{"compound": "Al5 Ba2 Ni4 Pt16 Ta1", "space_group": "P-6m2, no. 187", "method": "ML-r2SCAN meta-GGA", "longitudinal wave speed cL [km/s]": 4.23}
{"compound": "Co3 Ni2 Pt3", "space_group": "Immm, no. 71", "method": "ML-r2SCAN meta-GGA", "longitudinal wave speed cL [km/s]": 4.94}
{"compound": "O1 Sc2 Tc1", "space_group": "R-3m, no. 166", "method": "ML-r2SCAN meta-GGA", "longitudinal wave speed cL [km/s]": 6.50}
{"compound": "Ag5 Cu3 Mg7 Ni3 Pd10", "space_group": "F-43m, no. 216", "method": "ML-r2SCAN meta-GGA", "longitudinal wave speed cL [km/s]": 4.53}
{"compound": "C3 Hf8 N2", "space_group": "C2/m, no. 12", "method": "ML-r2SCAN meta-GGA", "longitudinal wave speed cL [km/s]": 5.12}
{"compound": "Cl1 Gd1 O4 Se1", "space_group": "P2_1/c, no. 14", "method": "ML-r2SCAN meta-GGA", "longitudinal wave speed cL [km/s]": 4.38}
{"compound": "O6 Sc3 Y1", "space_group": "R3, no. 146", "method": "ML-r2SCAN meta-GGA", "longitudinal wave speed cL [km/s]": 8.11}
{"compound": "Ba1 Ga4 Mn3", "space_group": "Pn-3m, no. 224", "method": "ML-r2SCAN meta-GGA", "longitudinal wave speed cL [km/s]": 4.21}
{"compound": "As14 Ga42 Pd2 Sn1 Sr8", "space_group": "P6_322, no. 182", "method": "ML-r2SCAN meta-GGA", "longitudinal wave speed cL [km/s]": 4.41}
{"compound": "Ba2SrLa12Y2Sc4", "space_group": "Cmmm", "method": "ML-r2SCAN meta-GGA", "longitudinal wave speed cL [km/s]": 2.95}
{"compound": "N1 Pt4 Re2", "space_group": "Cm, no. 8", "method": "ML-r2SCAN meta-GGA", "longitudinal wave speed cL [km/s]": 4.59}
{"compound": "Cd1 Eu3 N6 O9 Pd1 Ti6", "space_group": "C2/c, no. 15", "method": "ML-r2SCAN meta-GGA", "longitudinal wave speed cL [km/s]": 6.38}